Surrogate-model predictions

Compound; Space group; Case; Functional; Result
alpha-Al2O3; R-3c; Ga on Al's site next to N on O's site; estimated DFT-HSE06; binding energy Eb for Ga_Al (q = 0) + N_O (q = +1) -> (Ga_Al–N_O) (q = +1) (isolated defects minus complex) 0.21 eV
elemental silicon-I; -; iron at an interstitial site adjacent to a substitutional titanium atom; estimated DFT-HSE06; binding energy Eb for Ti_Si (q = 0) + Fe_i (q = +1) -> (Ti_Si–Fe_i) (q = +1) (isolated defects minus complex) 0.31 eV
monoclinic hafnium(IV) oxide; -; lanthanum incorporated on the hafnium sublattice adjacent to copper incorporated on the hafnium sublattice; ML-predicted DFT-HSE06; binding energy Eb for Cu_Hf (q = 0) + La_Hf (q = 0) -> (Cu_Hf–La_Hf) (q = 0) (isolated defects minus complex) 1.47 eV
4H-SiC; P63mc; P on Si's site next to Zn on Si's site; ML-DFT-HSE06; binding energy Eb for P_Si (q = +1) + Zn_Si (q = -2) -> (P_Si–Zn_Si) (q = -1) (isolated defects minus complex) 0.99 eV
monoclinic ZrO2; P21/c; In on Zr's site next to S on O's site; ML-estimated DFT-HSE06; binding energy Eb for Fermi energy at the conduction band edge (isolated defects minus complex) 0.55 eV
wurtzite aluminium nitride; -; vanadium at an interstitial site adjacent to boron incorporated on the aluminum sublattice; estimated DFT-HSE06; binding energy Eb for B_Al (q = 0) + vanadium_i (q = 0) -> (B_Al–vanadium_i) (q = 0) (isolated defects minus complex) 1.22 eV